{"compound": "Pm-3m TmTl(100) on Cmcm Al2TiO5(011), fit 2", "method": "ML-r²SCAN+rVV10 with HSE06 band edges", "remark": "this method failed a lab check; 4f levels left out", "n-SBH [eV]": 0.43}